Task: estimate the ML-r²SCAN result for Pb2ZrTiO6 (space group Pm).
Answer: heat of formation -2.6 eV atom⁻¹